These calculated values have been blurred a little, so none is exact

Crystal & Space group & Case & Method & Remark & Result \\
\hline
zircon, ZrSiO4 & - & F-on-O substitution paired with one N atom in place of a host O atom at nearest-neighbour distance & approximate HSE06 & the host may rearrange around F_O–N_O(-2) & 0/-2 level below the conduction band minimum 0.53 eV \\
C & Fd-3m & Si_C-V_C complex & approximate HSE06 & - & charge transition level (0/-1) below the conduction band minimum 3.96 eV \\
monoclinic ZrO2 & - & Cl substituting for O and one Sc atom in place of a host Zr atom on neighbouring sites & approximate HSE06 & - & energy of the 0/-1 transition below the conduction band bottom 0.24 eV \\
wurtzite AlN & - & single C atom replacing N adjacent to a single S atom replacing N & approximate HSE06 & - & distance of the +1/0 level below the conduction band 4.57 eV \\
HfSiO4 & I41/amd & complex of one H atom in an interstitial position and one Y atom in place of a host Hf atom at nearest-neighbour separation & approximate HSE06 & - & ε(0/-2) measured down from the conduction band edge 1.9 eV \\
monoclinic HfO2 & - & Lu_Hf-Lu_Hf pair & approximate HSE06 & the host may rearrange around Lu_Hf–Lu_Hf(0) & distance of the 0/-2 level below the conduction band 5 eV \\
diamond cubic Si & Fd-3m & nearest-neighbour configuration of the Sn_Si substitutional defect and the S_Si substitutional defect & approximate HSE06 & - & transition level below conduction band (+1/0) 0.22 eV \\